ML estimates for real and hypothetical materials

When amorphous Si98Ti2 oxynitride with 12% N is calculated with an ML model of a learned potential, the mass density (ρ) is 2.3 g cm⁻³.
When amorphous Sr0.43Al0.33Si0.24O0.94N0.31 is calculated with an ML model of a learned potential, the mass density (ρ) is 3.6 g cm⁻³.
When amorphous SiO2-BaO-La2O3 (molar ratio 50.8:45.6:3.6) is calculated with an ML model of a learned potential, the mass density (ρ) is 4.1 g cm⁻³.
We ran an ML model of a learned potential on amorphous Y50Al26Si18Ti6 oxide and found that its mass density (ρ) is 4.1 g cm⁻³.
When amorphous Sb21Ge29Te45Se5 is calculated with an ML model of a learned potential, the mass density (ρ) is 5.7 g cm⁻³.
When amorphous Si51La39Ti10 oxynitride with 12% N is calculated with an ML model of a learned potential, the mass density (ρ) is 4.3 g cm⁻³.
We ran an ML model of a learned potential on amorphous Al0.64Si0.36O1.51N0.11 and found that its mass density (ρ) is 2.7 g cm⁻³.
When amorphous Si0.79Sc0.11Al0.1O1.24N0.44 is calculated with an ML model of a learned potential, the mass density (ρ) is 2.6 g cm⁻³.
We ran an ML model of a learned potential on amorphous Te41Si25Sb21S13 and found that its mass density (ρ) is 4.3 g cm⁻³.
When amorphous SiO2-Al2O3 (molar ratio 89.5:10.5) is calculated with an ML model of a learned potential, the mass density (ρ) is 2.2 g cm⁻³.
We ran an ML model of a learned potential on amorphous TiO2-SiO2-MgO (molar ratio 42:41:17) and found that its mass density (ρ) is 3.1 g cm⁻³.
We ran an ML model of a learned potential on amorphous Ge64S28Se8 and found that its mass density (ρ) is 4.2 g cm⁻³.
When amorphous Si0.78Na0.22O1.15N0.34 is calculated with an ML model of a learned potential, the mass density (ρ) is 2.6 g cm⁻³.
We ran an ML model of a learned potential on amorphous S53Ge30Si17 and found that its mass density (ρ) is 2.6 g cm⁻³.
We ran an ML model of a learned potential on amorphous P25Ge23Se42S10 and found that its mass density (ρ) is 3.7 g cm⁻³.
We ran an ML model of a learned potential on amorphous Al0.48Si0.46Ti0.06O1.58N0.12 and found that its mass density (ρ) is 2.6 g cm⁻³.
When amorphous Si43Ga29Ge24Se4 is calculated with an ML model of a learned potential, the mass density (ρ) is 4.3 g cm⁻³.
We ran an ML model of a learned potential on amorphous Si0.57Al0.34La0.09O1.28N0.34 and found that its mass density (ρ) is 3.1 g cm⁻³.
When amorphous Y2O3-SiO2-Al2O3-Ta2O5 (molar ratio 35:37.4:15.4:12.2) is calculated with an ML model of a learned potential, the mass density (ρ) is 4.7 g cm⁻³.
When amorphous La0.6Si0.4O0.94N0.51 is calculated with an ML model of a learned potential, the mass density (ρ) is 5.2 g cm⁻³.
When amorphous Ti66Ge34 oxide is calculated with an ML model of a learned potential, the mass density (ρ) is 4.0 g cm⁻³.
We ran an ML model of a learned potential on amorphous Al0.61Si0.27Sr0.12O0.96N0.41 and found that its mass density (ρ) is 3.1 g cm⁻³.
We ran an ML model of a learned potential on amorphous Mg52As48 oxynitride with 11% N and found that its mass density (ρ) is 3.6 g cm⁻³.
When amorphous Si59Mg28Sr13 oxide is calculated with an ML model of a learned potential, the mass density (ρ) is 2.8 g cm⁻³.